Sr₂Ag₂IrF₁₄ (C2) | ML-r2SCAN meta-GGA | electron effective mass 12.8 m₀
Ca₃YTh₃Si₈Ag₃ (Pm), (010) surface | ML-r2SCAN+rVV10 | work function Φ 3.68 eV
amorphous Ge37Se13S50 | ML-HSE06 hybrid DFT (remark: a learned potential made the glass) | estimated energy gap excluding band tails 2.58 eV
Sr2SiO4 (P21/c), La on Sr's site | ML-r2SCAN with HSE06 band edges (remark: further charges may be stable) | (+1/0) donor level above the valence band 5.63 eV
TaCr2 on c-BN(001) | ML-r2SCAN with HSE06 band edges (remark: this method failed a lab check) | electron Schottky barrier 3.19 eV
AuPdZnAl (P2/c) | ML-r2SCAN meta-GGA | enthalpy of formation -0.52 eV atom⁻¹
monolayer MoSSe (Se side down) on Pb(110) | ML-r2SCAN+rVV10 with HSE06 band edges (remark: this method failed a lab check) | electron Schottky barrier 0.55 eV
amorphous Sn37Zn26Ga19Sr18 oxide | ML-r2SCAN+rVV10 (remark: a learned potential made the glass) | per-atom formation energy -1.98 eV atom⁻¹